Estimated by a model fitted to DFT

low quartz (SiO2), complex formed by a Li interstitial defect and an As dopant on a Si site by ML-estimated HSE06 (remark: shallow levels aren't counted) → double donor level (2+/1+) below Ec 4.95 eV
wurtzite GaN, complex formed by a C dopant on a Ga site and a Br dopant on a N site by ML-estimated HSE06 → Eb (positive if bound) for EF at midgap 0.36 eV
4H-SiC, complex formed by a H dopant on a C site and a B dopant on a C site by ML-estimated HSE06 → Eb (positive if bound) for B_C^{0} + H_C^{1+} -> (B_C-H_C)^{1+} 0.93 eV
monoclinic HfO2 in P2_1/c, #14, complex formed by a Be interstitial defect and a Si dopant on a Hf site by ML-HSE06 (remark: shallow levels aren't counted) → transition level (2+/0) below Ec 1.77 eV